Estimates for ideal, clean interfaces

{"compound": "cubic Cs₂GeF₆ (110) covered by orthorhombic Rh₂S₃ (001)", "method": "estimated r2SCAN+rVV10", "W_sep [J/m2]": 0.4}
{"compound": "P63/mmc ScTe(10-11) on Fm-3m Rh(100)", "method": "estimated r2SCAN+rVV10", "W_sep [J/m2]": 3.9}
{"compound": "rhombohedral AgScO₂ (112̄0) covered by cubic LaMg₂ (111)", "method": "estimated r2SCAN+rVV10", "remark": "this method failed a lab check: work of separation", "W_sep [J/m2]": 2.39}
{"compound": "cubic TiRu (100) covered by cubic RhSi (110)", "method": "estimated r2SCAN+rVV10", "W_sep [J/m2]": 4.15}